ML estimates for materials that may not exist.

an ML model of the study of a defect (r²SCAN+rVV10, against HSE06's band edges) run on Sn3O4 in P21/c, #14, substitutional Fe on the Sn site (remark: further charges may be stable) finished: defect formation energy for a midgap Fermi level, minimized over the allowed atomic chemical potentials = 1.05 eV
an ML model of the study of a defect (r²SCAN, against HSE06's band edges) run on LiPS in Pnma, #62, H at an interstitial site (remark: further charges may be stable) finished: defect formation energy for a midgap Fermi level, minimized over the allowed atomic chemical potentials = 1.50 eV
ML-r²SCAN with HSE06 band edges run on HgTc2O8 in Fmmm, #69, substitutional C on the O site, under the most favorable growth conditions for the defect (remark: further charges may be stable) finished: formation energy ΔEf with the Fermi level at the center of the bandgap = 6.02 eV
ML-r²SCAN+rVV10 with HSE06 band edges run on Zn3HgTe4 in I-42m, #121, antisite Te on the Zn sublattice, under the most favorable growth conditions for the defect (remark: further charges may be stable) finished: formation energy ΔEf with the Fermi level at the center of the bandgap = 1.68 eV